# A fitted model's guesses for known or invented materials (not simulated directly)

When GaHf$_{4}$Ti in #14 is calculated with ML-r²SCAN, the reflectance at 450 nm is 52.1 %.

When Ag$_{15}$Au$_{5}$Mg$_{18}$Nb$_{6}$Os$_{4}$ in #65 is calculated with ML-r²SCAN, the imaginary part of the interband dielectric function at 0.75 eV is 59.